Within ML-PBEsol + spin-orbit coupling, Lu3SiC in Pm-3m, #221 is found to have a resistivity at 300 K of 32.2 μΩ cm.

amorphous Ge23Sb8Se69 was studied in ML-r²SCAN+D3 (remark: a learned potential made the glass), where its estimated gap without tail states equals 1.72 eV.

Within ML-r²SCAN+rVV10 with HSE06 band edges, rhombohedral GeTe(11-20) grown on chalcopyrite AgGaTe2(110) is found to have a valence offset (film less substrate) of 0.44 eV.

a-Co-Si-C-Cu (12 at.% Si, 6 at.% C and 5 at.% Cu, balance Co) was studied in ML-r2SCAN (remark: a learned potential made the glass), where its density equals 8.18 g/cm³.

BaCaCr2O8 in R-3, #148 (300 K) was studied in ML-r²SCAN+U, where its isotopically pure lattice thermal conductivity equals 1.37 W/(m K).

Within ML-r2SCAN, a (02-21) slab of LaLu(SiN2)3 in R3c, #161 is found to have a surface energy of 1.93 J/m².

Within ML-r²SCAN+rVV10, a B2 VTc(110)/cubic BAs(100) stack (remark: this method failed a lab check) is found to have a work of separation of 3.37 J/m².

Within ML-r2SCAN, a dilute Ti impurity in Sn in I41/amd, #141 is found to have a heat of solution from its element of 0.63 eV.